Surrogate-model predictions

{"compound": "cubic GaAs", "system": "La_Ga-V_Ga pair", "method": "surrogate HSE06", "binding energy evaluated at the valence band's top [eV]": 0.66}
{"compound": "diamond cubic Si", "space_group": "Fd-3m", "system": "In replacing a Si atom paired with a Cl atom at an interstitial site", "method": "ML-estimated HSE06", "pair binding energy (In_Si(-1) + Cl_i(+1) → In_Si–Cl_i(0)) [eV]": 0.73}
{"compound": "zinc-blende BAs", "system": "nearest-neighbor pair of a nitrogen interstitial and chlorine substituting for arsenic", "method": "ML-estimated HSE06", "defect-pair binding energy for Cl_As(0) + N_i(-1) → Cl_As–N_i(-1) [eV]": 1.41}
{"compound": "C", "space_group": "Fd-3m", "system": "B on the C site next to an extra, interstitial Ni atom", "method": "estimated HSE06", "equilibrium binding energy at mid-gap [eV]": 1.19}
{"compound": "rutile GeO2", "space_group": "P42/mnm", "system": "complex of a V_O vacancy and a Na atom at an interstitial site", "method": "surrogate HSE06", "pair binding energy (v_O(0) + Na_i(+1) → v_O–Na_i(+1)) [eV]": 0.69}
{"compound": "zinc-blende InP", "space_group": "F-43m", "system": "Re substituting for In with an extra Na atom between lattice sites as its nearest neighbour", "method": "ML-HSE06", "binding energy (positive if they attract) (between neutral defects) [eV]": 0.14}
{"compound": "quartz (SiO2)", "space_group": "P3221", "system": "carbon substituting for oxygen paired with tellurium in place of one oxygen atom", "method": "estimated HSE06", "neutral binding energy [eV]": 1.6}
{"compound": "zinc-blende ZnTe", "system": "Cl_Te-Hf_Zn pair", "method": "ML-HSE06", "complex binding energy for total charge +3 [eV]": -0.46}